Estimated by a model fitted to DFT

| Formula | Theory | Remark | Interface separation energy [J/m^2] |
|---|---|---|---|
| hexagonal V2AlC (0001)/β-TeO3 (0001) interface | estimated r²SCAN+rVV10 | this method failed a lab check: work of separation | 9.19 |
| tetragonal Ni2B (211)/rhombohedral RbDyO2 (10-11) interface | estimated r²SCAN+rVV10 | this method failed a lab check: work of separation | 0.75 |